Values estimated by a neural network for real and hypothetical materials (not first-principles results).

We ran ML-r²SCAN+rVV10 on glassy Ge₂₆As₁₁Se₆₃ (remark: a learned potential made the glass) and found that its formation energy is -0.15 eV/atom. We ran ML-r2SCAN on MoTl/amorphous ZrO₂, with 2 O/nm² at the interface (remark: a learned potential made the glass; this method failed a lab check) and found that its effective metal work function is 4.30 eV. When Zn3Mo2N4 (space group R-3m) is calculated with ML-r2SCAN, the predicted energy gap is 0.00 eV. We ran ML-r²SCAN with hybrid band edges on the amorphous Sc₀.₇Ge₀.₃O₁.₆₅/4H-SiC interface (remark: a learned potential made the glass; this method failed a lab check) and found that its electron barrier from 4H-SiC into Sc₀.₇Ge₀.₃O₁.₆₅ is 0.66 eV. We ran ML-r²SCAN+rVV10 on TiSi(110) [Pnma]/La₂BiO₂(103) [I4/mmm] (remark: this method failed a lab check) and found that its work of separation is 1.48 J m⁻². When GaMnPt (space group Pnma) is calculated with ML-r2SCAN, the plasma energy ħω_p is 4.72 eV. We ran ML-r2SCAN on a neutral S vacancy in Pr2GeS (space group R-3m) (S-rich) and found that its ΔE_f is 5.16 eV. We ran ML-r²SCAN+rVV10 on the PdCoO₂(01−12)/Co(0001) interface (remark: this method failed a lab check) and found that its work of separation is 2.58 J m⁻². When Al diffusion via vacancies in AlInSb₂ (space group P-4m2) (ion charge: 3, path: the easiest) is calculated with ML-r²SCAN+rVV10 on a learned potential's paths, the activation energy for migration is 1.80 eV. We ran ML-r²SCAN+rVV10 on glassy Hf₀.₆₁Al₀.₂₇Mg₀.₁₂O₀.₆₉₈N₀.₆₉₈ (remark: a learned potential made the glass) and found that its tensile modulus is 162 GPa. We ran ML-r²SCAN+rVV10 with HSE06 band edges on ML GeSe in contact with HfTe₂ (remark: this method failed a lab check) and found that its Φ_Bn is 1.58 eV. We ran ML-r²SCAN+U on AlLi₂NiO₄ (113) (space group P2/m) and found that its surface energy σ is 1.08 J m⁻². We ran ML-r²SCAN+rVV10 on glassy 55Al₂O₃-27.9HfO₂-17.1TiO₂ (mol%) (remark: a learned potential made the glass) and found that its tensile modulus is 156 GPa. We ran ML-HSE06 on Ge_As in As₅Co₅Ta₄ (space group I-4) (remark: further charges may be stable) and found that its ε(+1/0) − E_v is 0.69 eV. When Sc(0001) on WO3(010) (monoclinic tungsten trioxide structure) is calculated with ML-r²SCAN+rVV10 with HSE06 band edges, the Φ_Bn is 0.03 eV. When the PbTi₀.₂₅Ge₀.₇₅O₃/KTa₀.₂₅Nb₀.₇₅O₃ interface, (001) orientation, at the in-plane lattice constant of SrTiO₃ is calculated with an ML model of a dielectric-dependent hybrid+SOC (remark: this method failed a lab check), the hole barrier from PbTi₀.₂₅Ge₀.₇₅O₃ into KTa₀.₂₅Nb₀.₇₅O₃ is 0.94 eV.